Neural-network predictions for known or invented materials (not first-principles results).

[ML-DFT (r2SCAN)] BiMnPd₄ (space group C2/m): E_f = -0.29 eV atom⁻¹